Estimates, from a fitted model

Table. ML-estimated forbidden gap [eV].
SrSn₀.₂₅Ti₀.₇₅O₃: 3.32
K₀.₀₉Cs₀.₉₁Cl: 7.98
ZnS₂O₃: 4.57
ordered BeTe₀.₅Se₀.₅: 3.09
Rb₀.₉₈Cs₀.₀₂HfAgTe₃: 0.71
Cd₁.₄₅In₁.₁Sn₀.₃₆Ge₀.₀₉O₄: 3.01
Be₄Sb₃: 0.66
NaI0.6Cl0.4: 6.11
KLaP4O8: 5.92
Sb1.14Ga0.86Te0.15: 0.61
TmZr3CrC2O5: 0.99
Ag₀.₀₂Na₀.₉₈SbTe₂: 0.59
Sr₂CaMo₀.₉₆W₀.₀₄O₆: 2.73
CsPbCl₀.₄Br₂.₆ (Pnma, no. 62): 2.44
VFeSe: 0.21
SrCdSeS: 2.55
Na0.675Si0.3577Ga0.62Ni0.0073Te2: 1.58
Cr₂BeS₄: 1.53
Ag₂In₂GeTe₆: 0.86
CaS₂: 2.66
Cd₀.₀₅In₀.₉₇Te₀.₀₃As₀.₉₅: 0.54
GaN₀.₉₁As₀.₀₉: 2.51
KSrB₅Se₉: 2.51
In0.82Cu1.18Se2.1: 0.94
GaSe₀.₅Te₀.₅: 1.67
YBiFe₂O₆: 1.82
Ti₀.₉₈Ce₀.₀₂O₂: 3.19
AgGe₂Na₅O₇: 3.35
C₂.₄Ti₀.₆N₄: 2.88
In₀.₁₈Ga₀.₈₂P: 2.25
Zn₀.₉₆Mg₀.₀₄Sb (Pbca, no. 61): 0.62
Be₂CdS₃: 3.96